The numbers that follow are not calculations or measurements: all are machine-learned estimates of what the specified method would give. Some random noise has been added.

For Al on Ge's site next to Na on Ge's site in zinc-blende SiGe (F-43m, an ordered alloy), ML-HSE06 gives the binding energy (positive if they attract) (between neutral defects) as 1.03 eV.
Estimated association energy for neutral pair from neutral constituents (positive = bound) for the complex formed by Cl in an interstitial position and Sc substituting for La in hexagonal La₂O₃ (ML-HSE06): 0.9 eV.
The ML-r2SCAN number for the interfacial work of separation (both surfaces relaxed, impurity retained by the one that binds it more strongly) of the Bi(0001)/CoSi2(110) (fluorite type) junction incorporating N impurities at 4.2e14 cm⁻² (remark: not checked against measurements) is about 0.7 J m-2.
We report the ML-HSE06 trap binding energy (last interstitial only, all species neutral, positive if trapped) for the complex formed when the Pt interstitial joins a single NV defect in diamond cubic Si (Fd-3m) as 4.8 eV.
If you need the association energy for neutral defects (energy released on pairing) for a nearest-neighbor Ta(Si)–Niᵢ pair in zinc-blende SiGe (alloy in an ordered configuration), ML-HSE06 gives 1.2 eV.
